Estimates, from a fitted model

# ML-estimated θ_D [K]; ML-estimated total thermal conductivity [W/m·K]; ML-estimated average atomic volume [Å³]; ML-estimated enthalpy of formation [eV/atom]
BaCu2O2Se2Sn 241 1.14 19.94 -1.3
Al36CSi9Y2 465 20.0 17.24 -0.14
GdB7H8C4 499 6.1 9.55 -0.30
O4TeTl2 (Pnma, No. 62) 172 1.07 18.24 -1.1
Ca3Pt4 234 36.9 20.5 -0.9
I12Rh4Te 133 0.83 33.4 -0.33
Ge2LaSn 246 19.6 23.6 -0.60
Fe0.66Mn0.34Pt 306 43.8 14.14 -0.34